Estimated by a model fitted to DFT

| Formula | Theory | Remark | Work of separation [J/m²] |
|---|---|---|---|
| L10 MnPt (110)/fcc Pt (100) interface | ML-r²SCAN+rVV10 | - | 4.56 |
| fcc Rh (110)/trigonal CaZn2P2 (10-11) interface | ML-r²SCAN+rVV10 | this method failed a lab check: work of separation | 2.81 |
| monoclinic Ni3Sn4 (001)/CsCl-type NdCd (110) interface | ML-r²SCAN+rVV10 | - | 2.14 |
| Pm-3m LaCd(110) on Pm-3m SmRh(110) | ML-r²SCAN+rVV10 | - | 2.13 |
| orthorhombic Ni2Ge (100)/bcc Na (110) interface | ML-r²SCAN+rVV10 | - | 1.51 |
| P6/mmm VB2(10-12) on Fm-3m Th(110) | ML-r²SCAN+rVV10 | - | 3.47 |
| hexagonal Ru (0001)/monoclinic HfSe3 (001) interface | ML-r²SCAN+rVV10 | this method failed a lab check: work of separation | 1.71 |
| hexagonal Ti2InN (0001)/orthorhombic Ni2Ge (001) interface | ML-r²SCAN+rVV10 | - | 5.08 |